| Compound | Symmetry | System | Functional | Result |
|---|---|---|---|---|
| Cu3Mg2 | Cmce | - | ML-r²SCAN | reflectance (450 nm) 67 % |
| Fr2Zr3OF12 | P21 | - | ML-r²SCAN | elastic constant (C33) 77 GPa |
| Cs4Sr4Pr2Cd2Te11 | Pnma | at 300 K | ML-r2SCAN+rVV10 | median speed (heat carriers) 1.4 km/s |
| Ga5Ir4Rh | P4/mmm | - | ML-r²SCAN | universal anisotropy index 0.23 |
| NiInZr | P-62m | - | ML-r²SCAN | longitudinal sound speed 5.2 km/s |
| ZnAg2GeSeS3 | Cm | - | ML-r2SCAN+rVV10 | net magnetic moment 0.00 μB per atom |
| Li3V5O14 | P31m | - | ML-r²SCAN | gap slope with pressure 1 meV/GPa |
| BaMg4Pt | Pmma | - | ML-r²SCAN | lowest plasma frequency 2.8 eV |
| LaSn12Ba4SbS16 | P-1 | V_S^0 center | ML-r2SCAN+rVV10 | change of the net moment by a vacancy 0.00 μB |
| Mo4Ni3Ga2AlBa8 | Pmmn | - | ML-r²SCAN | density 5.3 g/cm³ |
| CrNbTaGdTe12 | R-3m | - | ML-r2SCAN+rVV10 | size of the spin polarisation at Fermi level 3 % |
| Zn9CuHf2 | F222 | - | ML-r²SCAN | universal anisotropy index 0.4 |